Estimated by a model fitted to DFT

Within ML-estimated HSE06, Ga on Al's site next to interstitial H in wurtzite AlN (remark: shallow levels aren't counted) is found to have a +1/-1 level, VBM-referenced of 3.28 eV.
A vacancy left by a missing O atom paired with W at a site normally held by In at nearest-neighbour distance in bixbyite In2O3 was studied in ML-predicted HSE06, where its complex binding energy for total charge +2 equals 0.15 eV.
Within ML-predicted r2SCAN, interstitial Cu atoms in the +2 charge state in Sc2O3 (bixbyite) is found to have a hopping barrier for long-range diffusion of 1.33 eV.
The nearest-neighbour configuration of N occupying one O site and a single As atom replacing Si in zircon-type HfSiO4 was studied in estimated HSE06 (remark: shallow levels aren't counted), where its transition level above valence band (0/-2) equals 5.36 eV.
A nearest-neighbor pair of a H_i interstitial and I substituting for Se in 2H-WSe2 was studied in estimated HSE06, where its pair binding energy for a Fermi level at mid-gap equals -0.45 eV.
Within ML-predicted HSE06, interstitial Be next to interstitial K in monoclinic HfO2 in P21/c (remark: shallow levels aren't counted) is found to have a E(+1/-1) − E_VBM of 5.13 eV.
The Ca_Zn-V_Zn complex in zinc-blende ZnS was studied in estimated HSE06, where its binding energy in the neutral charge state equals 0.48 eV.
Within estimated HSE06, a complex of a single B atom replacing Zr and F at a site normally held by O at nearest-neighbour separation in m-ZrO2 is found to have a binding energy, neutral complex from neutral partners of 4.81 eV.